Machine-learning estimates, not calculations

## corundum (alumina), complex formed by Li substituting for Al and Li substituting for Al (Li(Al)–Li(Al))
estimated HSE06 results
binding energy (positive if they attract) (between neutral defects): 1.42 eV